Properties predicted by machine learning for known or invented materials (not first-principles results)

Within ML-r2SCAN+U, bismuth ferrite (R3m, #160) (at 300 K) is found to have an isotopically pure lattice thermal conductivity of 5.0 W/(m K).